# Approximate values from a learned model for known or invented materials (not first-principles results)

ML-r2SCAN+rVV10 run on amorphous Al79Ta15Si6 oxide (remark: a learned potential made the glass) finished: E_form = -3.16 eV atom⁻¹
ML-r2SCAN+rVV10 with HSE06 band edges run on α-SeO2 (100) covered by cubic SiGe (110) finished: hole barrier from the film into the substrate = 2.95 eV